Estimates, from a fitted model

Columns: ML-estimated bandgap [electron volts]; ML-estimated formation enthalpy [eV/atom]; ML-estimated bulk modulus [GPa]
LiZn2Cd4SbS8, 2.42 -0.79 51
RbSnP, 1.00 -0.45 31
Tl9.4Rb0.6Pt3F16, 2.51 -1.67 34
In2B0.8Fe0.2P3O12, 4.17 -2.38 70
Ag4MgSi1.92Ge0.08Se6, 1.94 -0.50 48
Cs2SiBr1.3Cl4.7, 5.06 -1.82 11
NaGeBr3, 3.17 -1.10 13
Zn2VFeO6, 2.02 -1.98 120
PrFe3(BO3)4, 2.58 -2.47 170
Al0.31CuAs0.69S2, 1.72 -0.46 57
Sr2YSbO6, 4.14 -3.03 140
Zn0.962Bi0.04Te0.97Sb0.028, 1.79 -0.55 47
Nd4Hf5Hg6S22, 1.70 -1.45 67
RbAg2Sb, 0.85 -0.24 27
Si0.3Ge2.7Ru2, 0.43 -0.35 180
Ge0.7Sn0.3C, 2.23 0.30 170